Estimates for ideal, clean interfaces

| compound | functional | remark | work of separation [J/m²] |
|---|---|---|---|
| TiSi(110)/Cu(111) interface | ML-estimated r2SCAN+rVV10 | this method has passed no lab check, and failed one on pairs that react | 2.7 |
| cubic Co$_2$MnGa(100)/tetragonal W$_2$B(211) interface | ML-estimated r2SCAN+rVV10 | - | 5.2 |
| P63/mmc Ru2B3(10-11) on Im-3m Nb(110) | ML-estimated r2SCAN+rVV10 | - | 5.5 |
| monoclinic Pd$_5$B$_2$(100)/tetragonal Ta$_2$Ni(110) interface | ML-estimated r2SCAN+rVV10 | - | 4.5 |
| orthorhombic CaCl$_2$(100)/chalcopyrite CuAlTe$_2$(001) interface | ML-estimated r2SCAN+rVV10 | - | 0.1 |
| rhombohedral KDyS$_2$(10$\bar{1}$4)/cubic ZrO$_2$(110) interface | ML-estimated r2SCAN+rVV10 | - | 0.9 |
| tetragonal WSi$_2$(101)/tetragonal Ti$_5$Te$_4$(110) interface | ML-estimated r2SCAN+rVV10 | - | 1.2 |
| cubic BaMoO$_3$(100)/hexagonal BaAg$_5$(10$\bar{1}$0) interface | ML-estimated r2SCAN+rVV10 | - | 1.4 |
| Pnma Co2Si(001) on Cmc21 Si2N2O(010) | ML-estimated r2SCAN+rVV10 | this method failed a lab check: work of separation | 2.1 |
| face-centered cubic Th(110)/monoclinic TaSe$_3$(10$\bar{2}$) interface | ML-estimated r2SCAN+rVV10 | - | 2.4 |
| tetragonal TiAl(001)/tetragonal Ba$_2$CaWO$_6$(110) interface | ML-estimated r2SCAN+rVV10 | this method failed a lab check: work of separation | 2.6 |
| tetragonal MnIr(101)/orthorhombic ZrGe$_2$(010) interface | ML-estimated r2SCAN+rVV10 | - | 3.6 |